Estimates, from a fitted model

# ML-estimated bandgap [eV]; ML-estimated dielectric constant
SrAs2H2F14 = 7.54 4.8
Al0.49Ga0.51Sb0.44P0.56 = 1.70 12
TeS = 1.38 19
B0.37AsGa0.0265In0.5035Al0.1 = 0.95 15
Gd4Se3O4 = 1.81 20
cubic BeTe0.7S0.3 (F-43m) = 2.91 7.9
PtCl2O6 = 2.92 4.9
Ba0.08Pb0.92S = 0.78 160